Surrogate-model predictions

## TaAs (001) (I41md) on an In (101) (I4/mmm) substrate
surrogate r2SCAN+rVV10 results
interface separation energy: 3.01 J m⁻²